| Compound | Theory | Remark | Work of separation [J m⁻²] |
|---|---|---|---|
| NbOCl$_{2}$ (2L) | ML-r2SCAN+rVV10 | this method failed a lab check | 0.22 |